- GaN (0001) with a Ti$_2$N overlayer: ML-r²SCAN areal energy density of the interface -0.10 J/m^2
- 6H-SiC (000-1) with a Ni$_2$Ge overlayer: ML-r²SCAN areal energy density of the interface 1.43 J/m^2
- c-BN (001) with an YS overlayer: ML-r²SCAN areal energy density of the interface 3.20 J/m^2
- GaN (0001) with a Nb$_3$Ga$_2$ overlayer: ML-r²SCAN areal energy density of the interface 1.71 J/m^2
- ErH2/O-terminated diamond(100): ML-r²SCAN areal energy density of the interface -5.87 J/m^2
- AlN (000-1) with a MoNi$_3$ overlayer: ML-r²SCAN areal energy density of the interface 2.63 J/m^2
- Ge (001) with an IrGa overlayer: ML-r²SCAN areal energy density of the interface 0.61 J/m^2
- AlGaAs$_2$ (110) with a CoGa$_3$ overlayer: ML-r²SCAN areal energy density of the interface 0.95 J/m^2
- PtAl2 on Si(111), with segregated Pt: ML-r²SCAN areal energy density of the interface 0.22 J/m^2
- Ni2Ge on InGaAs2(001): ML-r²SCAN areal energy density of the interface 1.06 J/m^2
- 4H-SiC (000-1) with a ScRu overlayer: ML-r²SCAN areal energy density of the interface 1.14 J/m^2
- Si (111) with a Ta$_2$Ni overlayer: ML-r²SCAN areal energy density of the interface 0.09 J/m^2
- diamond (001) with a ZrRuSi overlayer: ML-r²SCAN areal energy density of the interface 3.83 J/m^2
- InAlAs$_2$ (110) with a Sm overlayer: ML-r²SCAN areal energy density of the interface -2.97 J/m^2
- BeTe (110) with a NbB$_2$ overlayer: ML-r²SCAN areal energy density of the interface 1.43 J/m^2
- ZnSe (001) with a FeB$_4$ overlayer: ML-r²SCAN areal energy density of the interface 2.03 J/m^2